Neural-network predictions for materials that may not exist (not calculations).

Q: What does ML-r²SCAN give for the (021) surface of Rh2Co6BeSi3 (Cmmm)?
A: The work function φ is 4.62 eV.